Calculated results with some random noise added

{"formula": "4H-SiC", "case": "Cl-on-C substitution immediately neighbouring substitutional B on the C site", "xc": "approximate HSE06", "transition level above valence band (0/-1) [eV]": 2.97}
{"formula": "alpha-quartz SiO2", "case": "C on the Si site paired with an extra, interstitial Cu atom", "xc": "approximate HSE06", "remark": "C_Si–Cu_i can rearrange into a lower defect", "thermodynamic +2/+1 level above the valence band [eV]": 1.9}
{"formula": "monoclinic ZrO2", "case": "V_O vacancy next to a H_i interstitial", "xc": "approximate HSE06", "remark": "the atom fills the vacancy", "(+1/0) level measured from the valence band maximum [eV]": 4.52}
{"formula": "wurtzite GaN", "sg": "P63mc", "case": "Mg_Ga substitution paired with Mg substituting for Ga", "xc": "approximate HSE06", "(-1/-2) level measured from the valence band maximum [eV]": 0.59}
{"formula": "hexagonal La2O3", "case": "complex of Zr substituting for La and an O vacancy", "xc": "approximate HSE06", "location of ε(+1/-2) above the valence band edge [eV]": 5.07}
{"formula": "Hf0.5Zr0.5O2 in hafnia's polar orthorhombic form, with Hf and Zr in alternate (001) planes", "case": "Al_Zr-Ga_Hf pair", "xc": "approximate HSE06", "remark": "some electrons of Al_Zr–Ga_Hf(-4) may be the host's own; the host may rearrange around Al_Zr–Ga_Hf(-4)", "-2/-4 thermodynamic level (from VBM) [eV]": 5.51}
{"formula": "diamond cubic Si", "sg": "Fd-3m", "case": "first-neighbour pair formed by substitutional Sb on the Si site and the C_Si substitutional defect", "xc": "approximate HSE06", "+1/0 level relative to the VBM [eV]": 0.99}
{"formula": "polar orthorhombic HfO2", "case": "substitutional Mg on the Hf site next to Si occupying one Hf site", "xc": "approximate HSE06", "remark": "some electrons of Mg_Hf–Si_Hf(-4) may be the host's own; Mg_Hf–Si_Hf(-4) may not be converged", "ε(-3/-4) − E_V [eV]": 5.57}
{"formula": "β-Si3N4", "case": "vacancy on the Si sublattice adjacent to an extra O atom between lattice sites", "xc": "approximate HSE06", "remark": "v_Si–O_i(0) can rearrange into a lower defect; v_Si–O_i(-1) can rearrange into a lower defect; v_Si–O_i can rearrange into a lower defect", "transition level above valence band (0/-1) [eV]": 1.12}
{"formula": "C-type Y2O3", "case": "vacant O site as a nearest neighbour of the Ge-on-Y substitution", "xc": "approximate HSE06", "transition level above valence band (-1/-2) [eV]": 4.7}
{"formula": "bixbyite In2O3", "sg": "Ia-3", "case": "vacant O site and the Ti-on-In substitution side by side", "xc": "approximate HSE06", "energy of the +3/+1 transition above the valence band top [eV]": 2.45}